Estimated by a model fitted to DFT

RuAl(110)/AlTaO4(001)
functional: ML-r2SCAN+rVV10
remark: this method failed a lab check: work of separation
W_sep: 1.3 J m⁻²

Fm-3m TaN(100) on P3121 IrGe4(10-11)
functional: ML-r2SCAN+rVV10
W_sep: 2 J m⁻²

TiB2(0001)/AgGaSe2(103)
functional: ML-r2SCAN+rVV10
remark: this method failed a lab check: work of separation
W_sep: 3.3 J m⁻²

P63/mmc C(0001) on Pnma LaGaO3(110)
functional: ML-r2SCAN+rVV10
remark: this method failed a lab check: work of separation
W_sep: 0.3 J m⁻²

TaO2(100)/GaS(0001)
functional: ML-r2SCAN+rVV10
remark: this method failed a lab check: work of separation
W_sep: 0.2 J m⁻²

Li(111)/MgAl2C2(0001)
functional: ML-r2SCAN+rVV10
remark: this method failed a lab check: work of separation
W_sep: 1 J m⁻²

CuTe(001)/tetragonal YSi2(101)
functional: ML-r2SCAN+rVV10
W_sep: 0.9 J m⁻²

ZnSe(110)/PdS2(001)
functional: ML-r2SCAN+rVV10
W_sep: 0.3 J m⁻²

TlBr(110)/ZnAl2O4(110)
functional: ML-r2SCAN+rVV10
W_sep: 0.7 J m⁻²

Ce(111) coating on ZrO2-terminated BaZrO3(001)
functional: ML-r2SCAN+rVV10
remark: this method failed a lab check: a work of adhesion's change between two substrates
W_sep: 1.6 J m⁻²

Ti2AlN(0001)/Al(111)
functional: ML-r2SCAN+rVV10
W_sep: 4 J m⁻²

Hf2S(10-12)/TbZn(111)
functional: ML-r2SCAN+rVV10
W_sep: 2.9 J m⁻²

Pnma NiSi(001) on P213 OsSi(100)
functional: ML-r2SCAN+rVV10
remark: this method failed a lab check: work of separation
W_sep: 3.8 J m⁻²

Pm-3m Cu3Au(111) on Fm-3m LuS(100)
functional: ML-r2SCAN+rVV10
W_sep: 2 J m⁻²

SbI3(10-11)/Cu2ZnGeS4(001)
functional: ML-r2SCAN+rVV10
W_sep: 0.3 J m⁻²

TiRu(100)/α-W(110)
functional: ML-r2SCAN+rVV10
W_sep: 5.3 J m⁻²

Pm-3m SrHg(110) on P-3m1 HfTe2(0001)
functional: ML-r2SCAN+rVV10
W_sep: 1 J m⁻²

BiTi8O7(010)/hexagonal NbN(10-11)
functional: ML-r2SCAN+rVV10
W_sep: 3 J m⁻²

Pb(001) on KCl(110) (rock salt structure)
functional: ML-r2SCAN+rVV10
remark: this method failed a lab check: a work of adhesion's change between two substrates
W_sep: 0.3 J m⁻²

Bi2Ir2O7(100)/SiO2(001) [P41212]
functional: ML-r2SCAN+rVV10
remark: this method failed a lab check: work of separation
W_sep: 2.5 J m⁻²

SrO2(001)/AlP(100)
functional: ML-r2SCAN+rVV10
W_sep: 1.5 J m⁻²

Im-3m Mo(110) on Pm-3m Ca3PN(110)
functional: ML-r2SCAN+rVV10
remark: this method failed a lab check: work of separation
W_sep: 1.1 J m⁻²

YPd3(110)/HgCdTe2(100) [zincblende (110)]
functional: ML-r2SCAN+rVV10
remark: this method failed a lab check: work of separation
W_sep: 1.9 J m⁻²

TaSe3(001)/TiW(100) [bcc (100)]
functional: ML-r2SCAN+rVV10
W_sep: 2.7 J m⁻²

ZnSe(110)/InGaAs2(112) [zincblende (110)]
functional: ML-r2SCAN+rVV10
W_sep: 1.2 J m⁻²

Nb3Au(110)/hexagonal CdSe(11-20)
functional: ML-r2SCAN+rVV10
remark: this method failed a lab check: work of separation
W_sep: 2.3 J m⁻²

ThP(100)/IrO2(110)
functional: ML-r2SCAN+rVV10
W_sep: 3.5 J m⁻²

MoO3(100)/BaPdS2(110)
functional: ML-r2SCAN+rVV10
W_sep: 0.6 J m⁻²

SrMg(100)/TiC(100)
functional: ML-r2SCAN+rVV10
W_sep: 1.9 J m⁻²

SrGeTeO6(0001)/trigonal GeO2(10-10)
functional: ML-r2SCAN+rVV10
W_sep: 0.9 J m⁻²

Cmcm HfGe2(021) on Fm-3m TiC(100)
functional: ML-r2SCAN+rVV10
W_sep: 1.8 J m⁻²

Cd(10-11)/Ba2In2O5(100)
functional: ML-r2SCAN+rVV10
remark: this method failed a lab check: work of separation
W_sep: 2.1 J m⁻²